Estimates, from a fitted model

Columns: ML-estimated microhardness [GPa]; ML-estimated Debye temperature [kelvins]; ML-estimated volume per atom [Å³]; ML-estimated modulus of rigidity [GPa]
Ca3Cd3In2Te9, 1.57, 167, 32, 14.2
Mn5Si1.84Ge0.16, 9.4, 485, 12.3, 78
Fe2MnC, 9.4, 491, 9.9, 93
Cr0.56Ni5.44, 1.70, 462, 11.0, 89
CuBiSe2 (space group Pnma, #62), 1.38, 182, 24, 19.5
TeTa1.25Nb0.75O7, 6.1, 343, 14.0, 48.1
In2Sn2O7, 11.6, 474, 12.0, 86
Sm2Sn2S7, 3.24, 293, 22, 33.6